* BaSbVO6 (P312): ML-HSE06 optical anisotropy Δn 0.32
* InSeI (P2_1/c): ML-HSE06, of the electrons alone, at long wavelengths optical anisotropy Δn 0.19
* CdGa2O4 (Fd-3m): ML-r²SCAN, of the electrons alone, at long wavelengths optical anisotropy Δn 0.00
* CsNpS2(NS3)3 (C2/c): ML-r²SCAN and HSE06 optical anisotropy Δn 0.33